Approximate values: calculated results with some random noise added.

Here the Schottky barrier Φ_n for 1L phosphorene on a PdBi2 electrode (remark: this method failed a lab check: a barrier's change between two contacts, against spectra) is given by approximate r2SCAN+rVV10 with HSE06 band edges as about 0.15 eV.
The approximate HSE06 data give the association energy (> 0 is attractive) for E_F = E_v + E_g/2 for a complex of Mg on the Al site and the Al vacancy in α-aluminium oxide (remark: Mg_Al–v_Al(-4) may not be converged; Mg_Al–v_Al can rearrange into a lower defect; v_Al can rearrange into a lower defect) as -1.58 eV.
For As for Si in plane 4 (site 1, with 4 Si as neighbours) at a contact of amorphous Ti0.33Si0.67 on Si, sample 3, the energy of segregation from the bulk expected from approximate r2SCAN (VASP, unrelaxed) is about 0.1 eV.
Using approximate HSE06, we find that the association energy (> 0 is attractive) for C_S^{×} + N_S′ -> (C_S–N_S)′ for a complex of C on the S site and N on the S site in 2H-molybdenum(IV) sulfide (P63/mmc, no. 194) is about 1.0 eV.
If approximate HSE06 is used for vanadium hopping between interstitial positions in indium(III) phosphide (q = +3, unpaired electrons: 2) (remark: The program warned of excitonic_instability at the lowest form or on the highest hop, so an electronic state may not be the lowest), the resulting migration barrier for 3D percolation is about 1.55 eV.
Approximate HSE06 association energy (> 0 is attractive) for p-type limit, E_F = E_v for a complex of B on the Al site and the N vacancy in aluminium nitride (remark: B_Al–v_N can rearrange into a lower defect): about 1.5 eV.
For diffusion of the Mn_Ni-V_Ni complex in nickel, we find the approximate r²SCAN diffusivity activation energy E_A to be 2.92 eV.
We consider Sc on Ga's site next to Zn on Ga's site in wurtzite GaN (P63mc), for which the approximate HSE06 association energy (> 0 is attractive) for p-type limit, E_F = E_v is about 0.32 eV.
For the migration barrier for 3D percolation of Sb migration by the interstitial mechanism in Y3Al5O12 (Ia-3d, garnet, charge +5) (remark: In r2SCAN a form with the displaced host atom further from the guest, or the host further rearranged, lies up to 0.6 eV below the lowest compact form), approximate r²SCAN yields about 2.0 eV.
For the E(+2/0) - E_VBM for a complex of Hf on the Y site and Si on the Y site in cubic yttrium(III) oxide, the approximate r²SCAN value is 3.60 eV.
The approximate r²SCAN E(+1/0) - E_VBM for Mg on the Si site in 4H-carborundum is about -0.5 eV.
As for Hf on Al's site next to La on Al's site in alpha-Al2O3 (R-3c), the association energy (> 0 is attractive) for Hf_Al^{•} + La_Al^{•} -> (Hf_Al–La_Al)^{••} with approximate PBE0 comes out at about 0.0 eV.
Approximate r²SCAN puts the diffusivity activation energy E_A for diffusion of the Mn_Ta-V_Ta complex in bcc tantalum metal at about 3.48 eV.
The predicted E(0/-2) - E_VBM for interstitial O next to interstitial O in cubic Y2O3 (Ia-3), using approximate PBE0, is 2.5 eV.
In approximate r2SCAN with HSE06 band edges, the Schottky barrier Φ_n associated with Ni2In deposited on InP (100) (remark: this method failed its lab check) is 0.24 eV.
For the valence band offset of ZrS2 with respect to MoTeSe of MoTeSe on ZrS2 (remark: this method failed a lab check: barrier for holes), approximate r2SCAN+rVV10 with HSE06 band edges yields about -1.1 eV.
